Machine-learning estimates, not calculations

{"formula": "monoclinic ZrO2", "sg": "P21/c", "case": "interstitial Li next to interstitial vanadium (V, which isn't a vacancy)", "xc": "estimated DFT-HSE06", "remark": "shallow levels aren't counted", "(4+/3+) CTL above the VBM [eV]": 2.22}
{"formula": "monoclinic HfO2", "sg": "P21/c", "case": "B on Hf's site next to Zr on Hf's site", "xc": "ML-predicted DFT-HSE06", "binding energy of the complex (energy cost of separating the pair) for Fermi level at the conduction band minimum [eV]": 0.02}
{"formula": "rocksalt ZrN", "case": "zirconium-vacancy-assisted migration of zirconium-site gallium", "xc": "ML-estimated DFT-r2SCAN", "migration barrier [eV]": 3.72}
{"formula": "ZnO", "case": "sulfur atom occupying an oxygen lattice site adjacent to a bromine atom occupying an oxygen lattice site", "xc": "ML-predicted DFT-HSE06", "binding energy of the complex (energy cost of separating the pair) for neutral defects [eV]": -0.02}
{"formula": "alpha-quartz SiO2", "sg": "P3221", "case": "interstitial Cu next to interstitial Cu", "xc": "surrogate DFT-HSE06", "remark": "shallow levels aren't counted", "(3+/2+) CTL above the VBM [eV]": 0.9}
{"formula": "hafnon (HfSiO4)", "case": "hydrogen interstitial adjacent to a tin atom occupying a hafnium lattice site", "xc": "ML-predicted DFT-HSE06", "remark": "shallow levels aren't counted", "(1-/3-) CTL above the VBM [eV]": 5.86}
{"formula": "rhombohedral LaAlO3", "sg": "R-3c", "case": "Ca on La's site next to Mn on La's site", "xc": "ML-DFT-HSE06", "binding energy of the complex (energy cost of separating the pair) for Fermi level in the middle of the gap [eV]": -0.07}
{"formula": "A-La2O3", "case": "interstitial oxygen adjacent to a carbon atom occupying an oxygen lattice site", "xc": "ML-predicted DFT-HSE06", "binding energy of the complex (energy cost of separating the pair) for (C_O-O_i)^{2+} formed from C_O^{4+} + O_i^{2-} [eV]": 3.27}
{"formula": "monoclinic Ga2O3", "case": "tantalum atom occupying a gallium lattice site adjacent to a chlorine atom occupying an oxygen lattice site", "xc": "estimated DFT-HSE06", "binding energy of the complex (energy cost of separating the pair) for (Cl_O-Ta_Ga)^{2+} formed from Cl_O^{1+} + Ta_Ga^{1+} [eV]": -0.68}
{"formula": "InGaZnO4", "sg": "P2/m, no. 10", "case": "tellurium atom occupying an oxygen lattice site adjacent to a rhenium atom occupying a zinc lattice site, ordered mixed crystal", "xc": "estimated DFT-HSE06", "remark": "shallow levels aren't counted", "(4+/3+) CTL above the VBM [eV]": 0.86}
{"formula": "4H-SiC", "sg": "P63mc", "case": "Cl on C's site next to interstitial Na", "xc": "estimated DFT-HSE06", "binding energy of the complex (energy cost of separating the pair) for (Cl_C-Na_i)^{4+} formed from Cl_C^{3+} + Na_i^{1+} [eV]": -1.29}
{"formula": "zinc-blende SiGe", "sg": "F-43m", "case": "C on Si's site next to Sc on Ge's site, an ordered alloy", "xc": "ML-predicted DFT-HSE06", "binding energy of the complex (energy cost of separating the pair) for Fermi level at the valence band maximum [eV]": 0.67}
{"formula": "GaAs", "case": "beryllium interstitial adjacent to a tungsten atom occupying a gallium lattice site", "xc": "ML-estimated DFT-HSE06", "binding energy of the complex (energy cost of separating the pair) for (W_Ga-Be_i)^{0} formed from W_Ga^{0} + Be_i^{0} [eV]": 0.98}
{"formula": "alpha-Al2O3", "sg": "R-3c", "case": "Hf on Al's site next to Y on Al's site", "xc": "ML-predicted DFT-HSE06", "remark": "shallow levels aren't counted", "(0/1-) CTL above the VBM [eV]": 7.06}
{"formula": "CdTe", "case": "copper diffusing interstitially, q=+2", "xc": "ML-estimated DFT-r2SCAN", "migration barrier [eV]": 0.43}
{"formula": "c-In2O3", "case": "tellurium atom occupying an oxygen lattice site adjacent to a carbon atom occupying an oxygen lattice site", "xc": "ML-predicted DFT-HSE06", "binding energy of the complex (energy cost of separating the pair) for (C_O-Te_O)^{8+} formed from C_O^{6+} + Te_O^{2+} [eV]": -2.01}
{"formula": "Ge", "case": "tellurium at a substitutional site adjacent to silicon at a substitutional site", "xc": "surrogate DFT-HSE06", "binding energy of the complex (energy cost of separating the pair) for Fermi level in the middle of the gap [eV]": -0.08}
{"formula": "zincblende BN", "case": "lanthanum diffusing interstitially, q=+3", "xc": "ML-DFT-HSE06", "migration barrier [eV]": 2.9}
{"formula": "2H-MoS2", "sg": "P63/mmc", "case": "F on S's site next to Te on S's site", "xc": "ML-estimated DFT-HSE06", "binding energy of the complex (energy cost of separating the pair) for (F_S-Te_S)^{1-} formed from F_S^{1-} + Te_S^{0} [eV]": 0.44}
{"formula": "wurtzite GaN", "sg": "P63mc", "case": "interstitial Be next to interstitial F", "xc": "estimated DFT-HSE06", "binding energy of the complex (energy cost of separating the pair) for Fermi level in the middle of the gap [eV]": 1.62}
{"formula": "fluorite-type CaF2", "case": "tantalum diffusing interstitially, q=+2", "xc": "ML-predicted DFT-r2SCAN", "migration barrier [eV]": 2.38}
{"formula": "AlAs", "case": "manganese interstitial adjacent to a nitrogen atom occupying an arsenic lattice site", "xc": "estimated DFT-HSE06", "binding energy of the complex (energy cost of separating the pair) for neutral defects [eV]": 0.36}
{"formula": "anatase TiO2", "sg": "I41/amd, no. 141", "case": "arsenic atom occupying an oxygen lattice site adjacent to an aluminum atom occupying a titanium lattice site", "xc": "ML-estimated DFT-HSE06", "binding energy of the complex (energy cost of separating the pair) for (Al_Ti-As_O)^{6+} formed from Al_Ti^{1-} + As_O^{7+} [eV]": 1.71}
{"formula": "rutile GeO2", "sg": "P42/mnm", "case": "C on O's site next to interstitial N", "xc": "ML-predicted DFT-HSE06", "remark": "shallow levels aren't counted", "(3+/1+) CTL above the VBM [eV]": 1.95}